Neural-network predictions for materials that may not exist (not simulated directly)

Formula; Symmetry; System; Functional; Remark; Result
Nb6TiGe; Pm-3, No. 200; -; ML-DFT-r2SCAN; -; K0 170 GPa
Tl2B2S5; Cmcm, No. 63; -; ML-r²SCAN+rVV10; -; mh 1.46 mₑ
Cu2HfIn(10-13); P63/mmc, No. 194; -; an ML model of the study of adsorption in HSE06+D4 (starting from r²SCAN's structures); -; E_ads of H2O (HSE06+D4) -1.15 eV
amorphous 53.8In2O3–30.8ZnO–15.4SiO2 (mol%); -; -; ML-r²SCAN+rVV10; a learned potential made the glass; mass density ρm 6.25 g/cm3
single-layer α-In2Se3 (octahedral In down)/Ir(111); -; -; ML-r²SCAN+rVV10; -; energy per unit area to separate the interface into unrelaxed slabs 1.65 J m⁻²
Zn3Mo2O9(001) on top of BaSiF6(11-20); -; -; ML-r²SCAN+rVV10; this method failed a lab check; work per unit area to separate the interface into two free surfaces 0.51 J m⁻²
Lu2Al3Co6Mo9; Pm-3n; (111) surface; ML-DFT (LDA); -; electron work function 4.22 eV
interface between TaGe2 and GaN(0001); -; -; ML-r²SCAN with HSE06 band edges; this method failed a lab check; Schottky barrier Φn 1.17 eV
GaPtTe4; P2/m; -; ML-r²SCAN+rVV10; -; K0 45.6 GPa
CaPd2Al; P63/mmc, No. 194; -; ML-DFT-r2SCAN; -; unscreened plasma frequency 5.77 eV
LiSr2IrO6; P1, No. 1; -; ML-DFT-r2SCAN; -; E_f -1.96 eV per atom
V4In2S3Br3; Pnma, No. 62; -; ML-DFT-HSE06; -; predicted electronic band gap 1.48 eV
Y3InO6(010); Cmc21, No. 36; -; ML-RPBE; -; OH adsorption energy (RPBE) 0.42 eV
CaPdAu3; Cmcm, No. 63; -; ML-DFT-r2SCAN; -; shear modulus G 26.2 GPa
crystalline MoMgC2–a-ZrO2 interface, interfacial oxygen 4.5 nm⁻²; -; -; ML-DFT-r2SCAN; a learned potential made the glass; work per unit area to separate the interface without relaxation 3.67 J m⁻²
La in the Mo matrix (T = 400 K); -; -; ML-DFT-r2SCAN; -; free energy of grain boundary segregation -2.13 eV
amorphous Sb18Si6Se76; -; -; ML-r²SCAN+D3; a learned potential made the glass; predicted band gap (tail states excluded) 1.24 eV
Mn2VAu; Fm-3m; -; ML-DFT-r2SCAN; -; unscreened plasma frequency 4.53 eV
Cu(001)–BaO(110) interface; -; -; ML-r²SCAN+rVV10; this method failed a lab check; reversible work per unit area to separate the interface into two free surfaces 1.14 J m⁻²
Pm-3n V3Ge(110) on R-3m Ba3As2O8(01-12), fit 2; -; -; ML-r²SCAN+rVV10; this method failed a lab check; work per unit area to separate the interface into two free surfaces 1.80 J m⁻²
Fm-3m Pd(110) on Pnna GeAsSe(001); -; -; ML-r²SCAN+rVV10; this method failed a lab check; work per unit area to separate the interface into two free surfaces 1.89 J m⁻²
SmCuZn3; Pmmm, No. 47; -; ML-DFT-r2SCAN; -; E_f -0.30 eV per atom
SbAs3Se6; P21/m, No. 11; -; ML-DFT-HSE06; -; predicted electronic band gap 0.97 eV
Cr2Ag2Ge3Pd19; P4332, No. 212; -; ML-DFT-r2SCAN; -; resistivity ρ at 300 K 53 μΩ-cm